These calculated values have been blurred a little, so none is exact.

Here the valence band offset (MoTeS relative to BN) for a boron nitride/MoTeS van der Waals heterostructure (remark: this method failed a lab check: barrier for holes) is given by approximate r2SCAN+rVV10 with HSE06 band edges as 0.5 eV.
Checked the approximate HSE06 band offset shift (In₀.₅Al₀.₅P − In₀.₅Ga₀.₅P) for an interfacial Fe impurity occupying the Al, Ga or In site in the In₀.₅Al₀.₅P-on-In₀.₅Ga₀.₅P(001) heterostructure (1.55×10¹⁴/cm²) and got -0.01 eV.
What does approximate HSE06 give for the binding energy for N_O (q = -1) + Si_Y (q = -1) -> (N_O–Si_Y) (q = -2) (isolated defects minus complex) of a Si-for-Y substitution neighboring a N-for-O substitution in C-type Y₂O₃? 0.5 eV.
The predicted binding energy for E_F at the CBM (isolated defects minus complex) for an O interstitial neighboring substitutional Au in Si-I, using approximate HSE06, is about 0.43 eV.
For reference, the approximate HSE06 metastable (3-/2-) CTL above the VBM for a N-for-O substitution neighboring a Mg-for-Zr substitution in baddeleyite (ZrO₂) is 2.69 eV.
For a system consisting of a-Ti₀.₃₃Si₀.₆₇/Si interface model 2 with S_Si in plane 2 (site 1, 4 Si in the first shell), the approximate HSE06 with spin–orbit coupling energy change on segregation from the bulk is about -1.91 eV.
The approximate HSE06 data give the binding energy for neutral defects (isolated defects minus complex) for F on O's site next to a vacancy of O in HfZrO4 (Pc, an ordered alloy) as -0.1 eV.
What does approximate HSE06 give for the energy of an interstitial in GaN away from the interface, relative to the main interface site of AlN on GaN(0001) with Cu incorporated interstitially at the interface (2.85×10¹⁴/cm²)? -0.14 eV.
Modelling a magnesium chloride/hafnium diselenide van der Waals heterostructure with approximate r2SCAN+rVV10 with HSE06 band edges, one finds that the conduction band offset (MgCl₂ relative to HfSe₂) is 3.4 eV.
The entry for the In_Si defect coordinated to 2 Ge and 2 Si at site 2 in plane 3 of Si₀.₅Ge₀.₅/a-Ti₀.₅₀(Si,Ge)0.50 junction sample 9 records the approximate r2SCAN (VASP, relaxed, spin orbit: False) energy change on segregation from the bulk as about -0.69 eV.
